an ML model of the study of adsorption in HSE06+D4 (starting from r²SCAN's structures) predicts that Te6Zr7(110) surface in P-1 has a HSE06+D4 adsorption energy of hydrogen of -0.98 eV. ML-r²SCAN with HSE06 band edges gives the S_In defect in InO8RbS2 in C2/m (remark: further charges may be stable) an E(0/+) - E_VBM of 3.25 eV. ML-r2SCAN meta-GGA predicts that Ni2Si in contact with Cd2SeTe (110) has a γ_int of 1.47 J m⁻². an ML model of a learned potential predicts that amorphous Si-Al-Y-O-N (cation ratio Si:Al:Y = 49:39:12, N/(N+O) = 0.37) has a volumetric mass density of 3.16 g cm⁻³. ML-r²SCAN+U+rVV10 predicts that Br2IRbSr in P3m1 (remark: without LO-TO splitting) has a highest optical phonon frequency at Γ of 152 cm-1. ML-r2SCAN meta-GGA predicts that Co3SSeSn2 in R3m has a compression modulus of 101 GPa. ML-HSE06 hybrid DFT predicts that Ge3OSe in P3 has an estimated energy band gap of 1.03 eV. ML-r2SCAN meta-GGA gives La3Pd7As4 in C2/m an intraband plasma frequency of 2.36 eV. ML-GGA-PBEsol predicts that SbV3(301) surface in Pnma has an electron work function of 4.19 eV. ML-r²SCAN+rVV10 predicts that the (10-10) surface of AlGeTe in P63mc has an ionization energy of 4.97 eV. ML-r²SCAN on a learned potential's paths predicts that La_i migration in Ga2La3Sn in Cmmm (path: the easiest) has a migration barrier of 0.36 eV. ML-r²SCAN+rVV10 predicts that Pd4Sr4Ta3Te12Zr in Cm has an estimated energy band gap of 0.00 eV. an ML model of the study of a defect (r²SCAN, against HSE06's band edges, with one trapped carrier's self-interaction removed) gives the Ba_S defect in BaGeLi2S4 in P4/ncc (remark: further charges may be stable) an E_form (mid-gap Fermi level, growth conditions favoring the defect) of 3.43 eV. ML-r²SCAN+rVV10 gives amorphous NbZrBaTiOx (Nb:Zr:Ba:Ti = 36:22:21:21) (remark: a learned potential made the glass) a formation energy relative to the pure elements of -3.26 eV/atom. ML-r2SCAN meta-GGA gives W4Ni2GaGe4 in C2/m a ΔEf of 0.01 eV/atom. ML-r2SCAN meta-GGA gives the V_Re^{0} defect in scheelite-type KO4Re (Re-rich conditions) a defect formation enthalpy ΔHf of 10.29 eV. ML-HSE06 hybrid DFT gives Ba6FeLa2O12Ru in R-3c an electronic contribution to the dielectric constant of 4.26. ML-HSE06 hybrid DFT predicts that Rb4LiAg3H8 in I-42d has an estimated energy band gap of 3.35 eV. ML-r2SCAN meta-GGA predicts that RbBaP3O9·3H2O in P-1 has a ΔEf of -2.01 eV/atom. ML-r²SCAN+rVV10 with HSE06 band edges predicts that an AlN (10-10)/Rb2TeCl6 (111) junction has a valence-band edge of the film above that of the substrate of 0.79 eV. ML-r²SCAN+U gives MoO6TiV in P4_2nm a compression modulus of 233 GPa. ML-r²SCAN+rVV10 predicts that amorphous Zn72Lu19As9 oxide (remark: a learned potential made the glass) has an E of 91 GPa. ML-r²SCAN+rVV10 predicts that amorphous Ga63Ti37 oxide (remark: a learned potential made the glass) has an E of 112 GPa. ML-r²SCAN+rVV10 predicts that C3H7NO4 in Pna2_1 has an average electron effective mass of 5.5 m0. ML-r²SCAN+rVV10 predicts that the C–N antisite pair in C12H16N2OS in P-1 (charge: 0) has a site-exchange energy for two neighboring atoms of 1.07 eV. ML-r²SCAN+rVV10 predicts that amorphous As25Te35S40 (remark: a learned potential made the glass) has an E of 16.9 GPa. ML-RPBE gives CuZn2(101) surface in I4/mcm an E_ads of OH (RPBE) of 0.07 eV. ML-r²SCAN+rVV10 with HSE06 band edges predicts that an InPS4 (100)/BaSe (100) junction, fit 2 has a valence-band edge of the film above that of the substrate of -1.86 eV. ML-r2SCAN meta-GGA gives the (111) surface of Ta3Re in P4/mmm an electron work function of 4.38 eV. ML-r²SCAN+rVV10 with HSE06 band edges gives an ErMg (100) contact to MgS (100) (remark: this method failed a lab check; 4f levels left out) an Ec − EF at the interface of 0.46 eV. ML-GGA-PBEsol gives MgMo3O in Cmcm a ρ(300 K) of 35.2 μΩ·cm. ML-r²SCAN+rVV10 gives Bi2Mg2SeTe4 in P-3m1 a directionally averaged lattice thermal conductivity κl at 300 K for a monoisotopic composition (Peierls–Boltzmann equation, r2SCAN) of 1.20 W/mK.